Within ML-r2SCAN meta-GGA, Ti16MnGa12As4Rh2 in #156 is found to have a spin-orbit-corrected cohesive energy E_coh of 4.49 eV per atom.
ZnRuIr2 in P4/mmm was studied in ML-r2SCAN meta-GGA, where its spin-orbit-corrected cohesive energy E_coh equals 5.14 eV per atom.
Ba2Te3O8 in C2/c was studied in ML-r2SCAN meta-GGA, where its spin-orbit-corrected cohesive energy E_coh equals 4.39 eV per atom.
Within ML-r2SCAN meta-GGA, Sc2CeNbN4 in #10 is found to have a spin-orbit-corrected cohesive energy E_coh of 6.55 eV per atom.
Within ML-r2SCAN meta-GGA, U2Tc3Si5 in P4/mnc is found to have a spin-orbit-corrected cohesive energy E_coh of 5.77 eV per atom.
Within ML-r2SCAN meta-GGA, Sc3AgZn8 in #160 is found to have a spin-orbit-corrected cohesive energy E_coh of 2.53 eV per atom.
Within ML-r2SCAN meta-GGA, NaRa4Ta3O12 in #229 is found to have a spin-orbit-corrected cohesive energy E_coh of 6.32 eV per atom.
Within ML-r²SCAN+rVV10, GeV2O7 in #65 is found to have a spin-orbit-corrected cohesive energy E_coh of 5.59 eV per atom.
CsZnScSe2S in #63 was studied in ML-r²SCAN+rVV10, where its spin-orbit-corrected cohesive energy E_coh equals 4.05 eV per atom.
Within ML-r2SCAN meta-GGA, Pd4Ge in #2 is found to have a spin-orbit-corrected cohesive energy E_coh of 4.38 eV per atom.
Within ML-r2SCAN meta-GGA, Ca2InNbO6 in P21/c is found to have a spin-orbit-corrected cohesive energy E_coh of 5.86 eV per atom.
Within ML-r²SCAN+rVV10, LaBiCl6 in #5 is found to have a spin-orbit-corrected cohesive energy E_coh of 3.64 eV per atom.
Al7Ge2 in #166 was studied in ML-r2SCAN meta-GGA, where its spin-orbit-corrected cohesive energy E_coh equals 3.48 eV per atom.
Sc3IrPb2Cl8F6 in #2 was studied in ML-r2SCAN meta-GGA, where its spin-orbit-corrected cohesive energy E_coh equals 4.45 eV per atom.
Within ML-r2SCAN meta-GGA, La2Rh9Si16 in Pmma is found to have a spin-orbit-corrected cohesive energy E_coh of 5.55 eV per atom.
Within ML-r2SCAN meta-GGA, BaZn2Cu in #160 is found to have a spin-orbit-corrected cohesive energy E_coh of 2.41 eV per atom.
Within ML-r2SCAN meta-GGA, GaIrGe in #190 is found to have a spin-orbit-corrected cohesive energy E_coh of 4.65 eV per atom.
Within ML-r2SCAN meta-GGA, Al6ON3 in #12 is found to have a spin-orbit-corrected cohesive energy E_coh of 5.24 eV per atom.
Within ML-r2SCAN meta-GGA, Ti4WMn3 in #123 is found to have a spin-orbit-corrected cohesive energy E_coh of 4.54 eV per atom.
Within ML-r2SCAN meta-GGA, Sr2AuZn7 in #115 is found to have a spin-orbit-corrected cohesive energy E_coh of 2.04 eV per atom.
pentavanadium octasulfide in #194 was studied in ML-r2SCAN meta-GGA, where its spin-orbit-corrected cohesive energy E_coh equals 4.76 eV per atom.
Ba2HfAg3Sb4 in #115 was studied in ML-r²SCAN+rVV10, where its spin-orbit-corrected cohesive energy E_coh equals 3.71 eV per atom.
Within ML-r2SCAN meta-GGA, Zr17IrAl11 in #8 is found to have a spin-orbit-corrected cohesive energy E_coh of 5.36 eV per atom.
Within ML-r²SCAN+rVV10, ZnCd3Pb2Br12 in #150 is found to have a spin-orbit-corrected cohesive energy E_coh of 2.41 eV per atom.
Within ML-r2SCAN meta-GGA, MgCaGeO4 in #74 is found to have a spin-orbit-corrected cohesive energy E_coh of 5.30 eV per atom.
Within ML-r2SCAN meta-GGA, HfWCo6 in #123 is found to have a spin-orbit-corrected cohesive energy E_coh of 5.17 eV per atom.
TiPtIrZn in #216 was studied in ML-r2SCAN meta-GGA, where its spin-orbit-corrected cohesive energy E_coh equals 5.15 eV per atom.
Within ML-r²SCAN+rVV10, CsKTlCl3 in P21/m is found to have a spin-orbit-corrected cohesive energy E_coh of 3.07 eV per atom.
YHf3Cr8InCo2 in #99 was studied in ML-r2SCAN meta-GGA, where its spin-orbit-corrected cohesive energy E_coh equals 4.14 eV per atom.
Within ML-r2SCAN meta-GGA, hafnium silicon telluride in #129 is found to have a spin-orbit-corrected cohesive energy E_coh of 5.09 eV per atom.
Within ML-r²SCAN+rVV10, Ag2ZnPbSe4 in #82 is found to have a spin-orbit-corrected cohesive energy E_coh of 2.88 eV per atom.
Within ML-r2SCAN meta-GGA, La2Mg4AlSi3 in #115 is found to have a spin-orbit-corrected cohesive energy E_coh of 3.60 eV per atom.